Machine-learning estimates, not calculations

Pm-3m PbTiO3(110) on P63/mmc MgMoN2(10-12) by ML-estimated r2SCAN+rVV10 → work of separation 1.6 J/m²
Li(110) deposited on TiAl-ended antiperovskite-structured Ti$_{3}$AlN(111) by ML-estimated r2SCAN+rVV10 (remark: this method has passed no lab check, and failed one on pairs that react) → work of separation 1.85 J/m²
CuAu(101) deposited on orthorhombic perovskite-structured CaTiO$_{3}$(100) by ML-estimated r2SCAN+rVV10 (remark: this method failed a lab check: a work of adhesion's change between two substrates) → work of separation 0.72 J/m²
P63/mmc Ti2GaC(0001) on P-31m PbSb2O6(11-20) by ML-estimated r2SCAN+rVV10 (remark: this method failed a lab check: work of separation) → work of separation 5.06 J/m²